ML-r2SCAN and PBEsol+U gives HfCu4Bi2Te7 [R-3c, No. 167] a static dielectric constant κ of 49.9.
ML-hybrid DFT (HSE06) predicts that Mg2Sc2O5 [P2_1/c, No. 14] has an estimated bandgap energy of 5.56 eV.
ML-DFT (r2SCAN) gives amorphous Y49La40Si11 oxide (remark: a learned potential made the glass) a formation energy per atom (ΔE_f) of -3.47 eV per atom.
ML-hybrid DFT (HSE06) predicts that Sc7CrNb8O32 [C2, No. 5] has an estimated bandgap energy of 4.04 eV.
ML-r2SCAN+U predicts that SmCoB5O10 [P21/c] has a ΔE_f of -2.77 eV per atom.
ML-DFT (r2SCAN) gives Hf3Pd3Al2 [Cmcm, No. 63] a rigidity modulus of 37.4 GPa.
ML-r2SCAN+rVV10 gives a V_Ag^0 center in Ag2AuAsS4 [Cc, No. 9] (under silver-rich conditions) an energy of formation of 0.67 eV.
ML-DFT (r2SCAN) predicts that a V_Mo^0 center in Li2MoO4 (lithium orthomolybdate) [Pnma, No. 62] (under molybdenum-rich conditions) has an energy of formation of 11.83 eV.
ML-r2SCAN with HSE06's shift predicts that amorphous Si31Te45S24 (remark: a learned potential made the glass; this method failed a lab check) has an estimated Tauc gap energy E_T of 1.35 eV.
ML-DFT (r2SCAN) gives ZnSi2 (1 1 0) [Fm-3m, No. 225] an E_vac − E_F of 4.47 eV.
ML-HSE06 + spin-orbit coupling predicts that Ga0.875Al0.125As/In0.1875Al0.0625Ga0.75As0.875Sb0.125, pseudomorphic on AlAs(001) (remark: this method failed a lab check) has a band offset VBM(first layer) − VBM(second layer) of -0.32 eV.
ML-DFT (r2SCAN) gives TiPd3Zn2 [P2/m, No. 10] an estimated bandgap energy of 0.00 eV.